All values below are estimates from a machine-learned model of what the named method would give, not calculations or measurements. Some random noise has been added.

The ML-predicted r²SCAN+rVV10 relaxed separation work for a film of Ir (001) on Ni2Si (210) (Co2Si type) with 8.1e14 F atoms per square centimetre at the interface (remark: this method has passed no lab check, and failed one on pairs that react) is 1.34 J m-2.
Applied to CoAl (110)/Mo-ended Mo3Si (001) (A15 type) with 0.54 ML of B between film and substrate (remark: this method has passed no lab check, and failed one on pairs that react), ML-predicted r²SCAN+rVV10 gives the work of separation (relaxed, with the impurity staying on whichever surface gives the lower energy) as 3.9 J m-2.
Using ML-predicted r²SCAN+rVV10, we find that the impurity-modified work of separation for CuAu (101) on TaB (111) (CrB type) with a sheet density of 7.4e14 F atoms per cm² between them (remark: this method has passed no lab check, and failed one on pairs that react) is about 1.0 J m-2.
ML-predicted HSE06 hybrid DFT | substitutional tungsten adjacent to substitutional tellurium in diamond-cubic Ge | binding energy (positive if they attract) (between neutral defects) | 2.1 eV
The ML-predicted r2SCAN meta-GGA prediction for the segregation energy (energy change on moving the dopant from inside the semiconductor to its most stable interface site) of Zr5Ge3 on Si (100) with one In atom in place of a host Si atom at the interface (remark: an idealized interface) is -2.7 eV.
Property: interfacial work of separation (both surfaces relaxed, impurity retained by the one that binds it more strongly); system: In (101) in contact with B-ended MgB2 (0001) (aluminium diboride type) across an interface containing 12.3 Mn atoms per square nanometre (remark: this method has passed no lab check, and failed one on pairs that react); ML-predicted r²SCAN+rVV10 value: 2.9 J m-2.
When Pb (111) on CaMoO4 (112) (scheelite type) with Cl at a dose of 1.3e15 cm^-2 where the two meet (remark: this method failed a lab check: a work of adhesion's change between two substrates) is treated with ML-predicted r²SCAN+rVV10, the separation energy per unit area (after relaxation, impurity kept on the side that minimizes the energy) is 0.35 J m-2.
Question: For diamond cubic Si (Fd-3m) containing interstitial Mo attached to the Mg2V cluster (remark: all defects neutral), what is the incremental interstitial binding energy in ML-predicted HSE06 hybrid DFT? Answer: about 2.4 eV.
With ML-predicted r2SCAN meta-GGA, the work of separation for WSi2 (110) (molybdenum disilicide type) covered first with 0.33 ML of B and then with Pb (001) (remark: not checked against measurements) is about 1.25 J m-2.
The table lists the ML-predicted r2SCAN meta-GGA dopant segregation energy (best interface site relative to the semiconductor interior, negative if the interface is preferred) for a substitutional Ga atom sitting between the Mo3Ge (A15) film and the Si (110) surface (remark: an idealized interface) as -0.8 eV.
ML-predicted r²SCAN+rVV10 | Ti-ended Ti5Si3 (0001) (Mn5Si3 type) coated with Ag (001), with 10.5 atoms/nm² of C at the boundary (remark: this method has passed no lab check, and failed one on pairs that react) | relaxed separation work (lower of the values for leaving the impurity on the film or on the substrate) | about 1.1 J m-2
According to ML-predicted HSE06 hybrid DFT, the neutral binding energy (referenced to the two isolated neutral defects, positive if pairing is favoured) for the first-neighbour pair formed by substitutional Hf on the W site and a single N atom replacing S in monolayer WS2 equals 1.0 eV.
We consider TiN (001) on Ti-ended TiB2 (0001) (aluminium diboride type) with 9.5e14 S atoms per square centimetre between them (remark: this method has passed no lab check, and failed one on pairs that react), for which the ML-predicted r²SCAN+rVV10 work of adhesion (energy per area to part the interface into relaxed surfaces, leaving the impurity where the energy is lower) is about 1.35 J m-2.
Note on an overlayer of Ag (001) on WSi2 (001) (molybdenum disilicide type) with 11.9 atoms/nm² of P at the buried interface (remark: not checked against measurements): work of adhesion (energy per area to part the interface into relaxed surfaces, leaving the impurity where the energy is lower) with ML-predicted r2SCAN meta-GGA is 0.7 J m-2.
